Estimated by a model fitted to DFT

According to ML-r²SCAN+rVV10, C2/m Nb$_6$C$_5$(11$\bar{1}$) on top of Fm$\bar{3}$m Ir(100) has an interfacial work of separation of 4.51 J/m2. At the ML-r²SCAN+rVV10 level, the interface between La(001) and SnO(001) (remark: this method failed a lab check: a work of adhesion's change between two substrates) shows an interfacial work of separation of 0.93 J/m2. According to ML-r²SCAN+rVV10, P63/mmc Zr(0001) on Pnma Pt2Ge3(100) has an interfacial work of separation of 3.82 J/m2. According to ML-r²SCAN+rVV10, Cmcm ZrGe$_2$(010) on top of I4/mmm TiGa$_3$(112) has an interfacial work of separation of 3.03 J/m2. At the ML-r²SCAN+rVV10 level, P4/mmm NbIr(100) on Cmcm BaCu4S3(010) (remark: this method failed a lab check: work of separation) shows an interfacial work of separation of 2.24 J/m2. According to ML-r²SCAN+rVV10, I4/mcm W2B(101) on P63/mmc Nd(0001) has an interfacial work of separation of 3.42 J/m2. At the ML-r²SCAN+rVV10 level, R$\bar{3}$m Y$_2$C(10$\bar{1}$4) on top of I4/mmm In(110) shows an interfacial work of separation of 1.83 J/m2. According to ML-r²SCAN+rVV10, Fm$\bar{3}$m Fe$_3$Al(111) on top of P$\bar{4}$2$_1$m AgYTe$_2$(101) (remark: this method failed a lab check: work of separation) has an interfacial work of separation of 1.46 J/m2. According to ML-r²SCAN+rVV10, Cmcm NbB(010) on R-3m NaYS2(0001) (remark: this method failed a lab check: work of separation) has an interfacial work of separation of 0.82 J/m2. At the ML-r²SCAN+rVV10 level, Pm$\bar{3}$m Pd$_3$Sn(100) on top of P2$_1$/m HfTe$_3$(001) shows an interfacial work of separation of 1.77 J/m2. At the ML-r²SCAN+rVV10 level, Pm$\bar{3}$m TmTl(100) on top of Cmcm MgTi$_2$O$_5$(110) (remark: this method failed a lab check: work of separation) shows an interfacial work of separation of 2.47 J/m2. According to ML-r²SCAN+rVV10, P4/mmm CuAu(001) on top of P6$_3$/mmc NiSb(0001) has an interfacial work of separation of 3.32 J/m2. At the ML-r²SCAN+rVV10 level, P6/mmm YGa$_2$(10$\bar{1}$1) on top of Fm$\bar{3}$m LuS(100) shows an interfacial work of separation of 1.35 J/m2. At the ML-r²SCAN+rVV10 level, I4/mmm Y$_2$BiO$_2$(101) on top of R$\bar{3}$c TeO$_3$(11$\bar{2}$0) (remark: this method failed a lab check: work of separation) shows an interfacial work of separation of 3.55 J/m2. At the ML-r²SCAN+rVV10 level, Pna2$_1$ MgGeN$_2$(010) on top of P6$_3$/mmc WSe$_2$(0001) shows an interfacial work of separation of 0.4 J/m2. At the ML-r²SCAN+rVV10 level, P63/mmc Ti2GaC(0001) on Pm-3m HoTl(110) shows an interfacial work of separation of 3.12 J/m2.